crystal	space group	system	theory	result
trigonal CaSiO₃	P-3m1, trigonal	-	ML-r2SCAN	average lattice thermal conductivity κL at room temperature without isotope scattering (Boltzmann transport equation, r2SCAN) 13.6 W m⁻¹ K⁻¹
tetragonal Cs₂CdZn₃Ga₂S₈	P-4, tetragonal	temperature: 300	ML-r2SCAN+rVV10	average lattice thermal conductivity κL at room temperature without isotope scattering (Boltzmann transport equation, r2SCAN) 1.77 W m⁻¹ K⁻¹
monoclinic Be₂Ge₃O₈	C2/m, monoclinic	T = 300 K	ML-r2SCAN	κL (isotopically pure) 32 W m⁻¹ K⁻¹
orthorhombic Mg₂BP₂F	Pnma, orthorhombic	T = 300 K	ML-r2SCAN	κL (isotopically pure) 5.4 W m⁻¹ K⁻¹
Li3La2(PO4)3	P-31c	at 300 K	ML-r2SCAN+U	κL (isotopically pure) 2.18 W m⁻¹ K⁻¹
orthorhombic Zr₃TiPPb₄O₁₄	Cmmm, orthorhombic	T = 300 K	ML-r2SCAN	κL (isotopically pure) 1.53 W m⁻¹ K⁻¹
tetragonal Rb₂ZnSnTe₄	I-42m, tetragonal	temperature: 300	ML-r2SCAN+rVV10	average lattice thermal conductivity κL at room temperature without isotope scattering (Boltzmann transport equation, r2SCAN) 1.27 W m⁻¹ K⁻¹
tetragonal NaTaO₃	I-42d, tetragonal	-	ML-r2SCAN	average lattice thermal conductivity κL at room temperature without isotope scattering (Boltzmann transport equation, r2SCAN) 3.9 W m⁻¹ K⁻¹
LuSbO4	P2/c	at 300 K	ML-r2SCAN	κL (isotopically pure) 5.5 W m⁻¹ K⁻¹
Pb15MoO17	Pmm2	-	ML-r2SCAN+rVV10	average lattice thermal conductivity κL at room temperature without isotope scattering (Boltzmann transport equation, r2SCAN) 2.39 W m⁻¹ K⁻¹
Ag2CdSnS4	Pmn21	at 300 K	ML-r2SCAN+rVV10	κL (isotopically pure) 0.70 W m⁻¹ K⁻¹
SrMgCdSb2	Pnma	temperature: 300	ML-r2SCAN+rVV10	average lattice thermal conductivity κL at room temperature without isotope scattering (Boltzmann transport equation, r2SCAN) 0.93 W m⁻¹ K⁻¹
rhombohedral ZnInPSe	R3m, rhombohedral	-	ML-r2SCAN	average lattice thermal conductivity κL at room temperature without isotope scattering (Boltzmann transport equation, r2SCAN) 14.8 W m⁻¹ K⁻¹
monoclinic CrSiO₃	P2₁/c, monoclinic	T = 300 K	ML-r2SCAN	κL (isotopically pure) 7.3 W m⁻¹ K⁻¹
orthorhombic BaMg₂O₃	Cmmm, orthorhombic	T = 300 K	ML-r2SCAN	κL (isotopically pure) 7.6 W m⁻¹ K⁻¹
hexagonal K₇P₃	P6₃/mmc, hexagonal	-	ML-r2SCAN+rVV10	average lattice thermal conductivity κL at room temperature without isotope scattering (Boltzmann transport equation, r2SCAN) 0.72 W m⁻¹ K⁻¹
monoclinic CsH₂PO₄	P2₁, monoclinic	temperature: 300	ML-r2SCAN	average lattice thermal conductivity κL at room temperature without isotope scattering (Boltzmann transport equation, r2SCAN) 0.79 W m⁻¹ K⁻¹
Sr3LaWN5	Cmcm	-	ML-r2SCAN	average lattice thermal conductivity κL at room temperature without isotope scattering (Boltzmann transport equation, r2SCAN) 3.20 W m⁻¹ K⁻¹
rhombohedral Sr₆NiGe(BO₃)₆	R-3, rhombohedral	-	ML-r2SCAN	average lattice thermal conductivity κL at room temperature without isotope scattering (Boltzmann transport equation, r2SCAN) 2.83 W m⁻¹ K⁻¹
Zn2GeP2Te	I-4m2	temperature: 300	ML-r2SCAN+rVV10	average lattice thermal conductivity κL at room temperature without isotope scattering (Boltzmann transport equation, r2SCAN) 21.8 W m⁻¹ K⁻¹
CsMnIrH6	P3m1	at 300 K	ML-r2SCAN	κL (isotopically pure) 2.41 W m⁻¹ K⁻¹
orthorhombic ScTaPd₂Sn₂	Pmn2₁, orthorhombic	temperature: 300	ML-r2SCAN	average lattice thermal conductivity κL at room temperature without isotope scattering (Boltzmann transport equation, r2SCAN) 9.2 W m⁻¹ K⁻¹
rhombohedral SrBaTe₂	R-3m, rhombohedral	T = 300 K	ML-r2SCAN+rVV10	κL (isotopically pure) 6.3 W m⁻¹ K⁻¹
monoclinic GeBi	C2/m, monoclinic	T = 300 K	ML-r2SCAN	κL (isotopically pure) 3.3 W m⁻¹ K⁻¹
rhombohedral NpCl₃	R-3m, rhombohedral	T = 300 K	ML-r2SCAN+rVV10	κL (isotopically pure) 1.83 W m⁻¹ K⁻¹
Dy2SnSe5	Pbam	at 300 K	ML-r2SCAN	κL (isotopically pure) 2.38 W m⁻¹ K⁻¹
trigonal Mg₂Ce(TiN₂)N₂	P-3m1, trigonal	temperature: 300	ML-r2SCAN	average lattice thermal conductivity κL at room temperature without isotope scattering (Boltzmann transport equation, r2SCAN) 5.0 W m⁻¹ K⁻¹
tetragonal LiBaAs	I4₁/acd, tetragonal	T = 300 K	ML-r2SCAN+rVV10	κL (isotopically pure) 2.47 W m⁻¹ K⁻¹
tetragonal BeMn₂SiN₄	I-42m, tetragonal	-	ML-r2SCAN	average lattice thermal conductivity κL at room temperature without isotope scattering (Boltzmann transport equation, r2SCAN) 42 W m⁻¹ K⁻¹
monoclinic ZnMoF₆	C2/m, monoclinic	T = 300 K	ML-r2SCAN+U	κL (isotopically pure) 2.88 W m⁻¹ K⁻¹
CaMo2O4(AsO4)2	P21/c	at 300 K	ML-r2SCAN	κL (isotopically pure) 1.75 W m⁻¹ K⁻¹
hexagonal MgBr	P6₃/mmc, hexagonal	temperature: 300	ML-r2SCAN+rVV10	average lattice thermal conductivity κL at room temperature without isotope scattering (Boltzmann transport equation, r2SCAN) 3.9 W m⁻¹ K⁻¹